# Neural-network predictions for real and hypothetical materials (not calculations)

[ML-DFT-r2SCAN] Hf5Ge2Si3O20 (I-4, #82) (remark: without LO-TO splitting): highest zone-center phonon = 948 cm⁻¹
[ML-DFT-r2SCAN] YHo3Se6 (P21/m, #11) (remark: without LO-TO splitting): highest zone-center phonon = 223 cm⁻¹
[ML-DFT-r2SCAN] Ca(OH)Cl (P63mc) (remark: without LO-TO splitting): highest zone-center phonon = 3717 cm⁻¹
[ML-DFT-r2SCAN] NaBeZn2PN4 (Imm2, #44) (remark: without LO-TO splitting): highest zone-center phonon = 995 cm⁻¹
[ML-r²SCAN+U] MgGaF5 (C2/c, #15) (remark: without LO-TO splitting): highest zone-center phonon = 653 cm⁻¹
[ML-DFT-r2SCAN] Ba(NH2)2 (P21/c, #14) (remark: without LO-TO splitting): highest zone-center phonon = 3587 cm⁻¹
[ML-DFT-r2SCAN] Nb2V3As5O5 (P3m1, #156) (remark: without LO-TO splitting): highest zone-center phonon = 633 cm⁻¹
[ML-r²SCAN+rVV10] Cs6Al2Ga4Si3Te12S7 (P1, #1) (remark: without LO-TO splitting): highest zone-center phonon = 556 cm⁻¹
[ML-r²SCAN+U] YTi7Si8O28 (P1, #1) (remark: without LO-TO splitting): highest zone-center phonon = 1123 cm⁻¹
[ML-r²SCANh] CdZnSi2P4 (I-4) (remark: without LO-TO splitting): highest zone-center phonon = 492 cm⁻¹
[ML-r²SCAN+rVV10] Ga2SiTe (I-42d) (remark: without LO-TO splitting): highest zone-center phonon = 417 cm⁻¹
[ML-DFT-HSE06] Gd8W9Cr3O48 (R3, #146) (remark: without LO-TO splitting): highest zone-center phonon = 1065 cm⁻¹
[ML-r²SCANh] ZnBe2Se2S (Imm2, #44) (remark: without LO-TO splitting): highest zone-center phonon = 571 cm⁻¹
[ML-r²SCAN+U] BaY2CoO5 (Imm2, #44) (remark: without LO-TO splitting): highest zone-center phonon = 674 cm⁻¹
[ML-r²SCAN+U] Ga2NiAlO6 (R3, #146) (remark: without LO-TO splitting): highest zone-center phonon = 701 cm⁻¹
[ML-r²SCAN+rVV10] RaO (P63/mmc) (remark: without LO-TO splitting): highest zone-center phonon = 295 cm⁻¹
[ML-r²SCAN+U] melilite Sr2FeSi2O7 (remark: without LO-TO splitting): highest zone-center phonon = 1013 cm⁻¹
[ML-r²SCAN+U] Sc2FeSbO6 (P21/c, #14) (remark: without LO-TO splitting): highest zone-center phonon = 655 cm⁻¹
[ML-r²SCAN+rVV10] ZnCd2HgAs2I2 (C2, #5) (remark: without LO-TO splitting): highest zone-center phonon = 252 cm⁻¹
[ML-r²SCAN+U] Sr2V2CrF15 (P63/m, #176) (remark: without LO-TO splitting): highest zone-center phonon = 686 cm⁻¹
[ML-DFT-r2SCAN] CaZnAsF (P4/nmm, #129) (remark: without LO-TO splitting): highest zone-center phonon = 320 cm⁻¹
[ML-DFT-r2SCAN] SrCaFe2O5 (P21/c, #14) (remark: without LO-TO splitting): highest zone-center phonon = 743 cm⁻¹
[ML-r²SCAN+U] AgMgCo2La8 (Amm2, #38) (remark: without LO-TO splitting): highest zone-center phonon = 163 cm⁻¹
[ML-DFT-r2SCAN] monoclinic Ca3SiO5 (Cm, #8) (remark: without LO-TO splitting): highest zone-center phonon = 968 cm⁻¹
[ML-r²SCAN+U] CrGeO(BO3) (Pnma) (remark: without LO-TO splitting): highest zone-center phonon = 1389 cm⁻¹
[ML-r²SCAN+rVV10] LiHg2AlSe4 (I-42m, #121) (remark: without LO-TO splitting): highest zone-center phonon = 402 cm⁻¹
[ML-DFT-HSE06] LaGaO3 (Pnma, #62) (remark: without LO-TO splitting): highest zone-center phonon = 710 cm⁻¹
[ML-DFT-r2SCAN] CdSnGe2F12 (Cc, #9) (remark: without LO-TO splitting): highest zone-center phonon = 665 cm⁻¹
[ML-DFT-r2SCAN] ZnSnAsP (Cc) (remark: without LO-TO splitting): highest zone-center phonon = 334 cm⁻¹
[ML-DFT-r2SCAN] Ni20Ga3B6 (Fm-3m, #225) (remark: without LO-TO splitting): highest zone-center phonon = 573 cm⁻¹
[ML-DFT-r2SCAN] Pa2Nb4O15 (P6/m, #175) (remark: without LO-TO splitting): highest zone-center phonon = 949 cm⁻¹
[ML-DFT-r2SCAN] Ba2Mn2O5 (I41/amd, #141) (remark: without LO-TO splitting): highest zone-center phonon = 600 cm⁻¹